At the ML-r2SCAN+rVV10 level, ZrNCl monolayer supported on TaC(100) shows a unrelaxed work of separation of 0.70 J/m².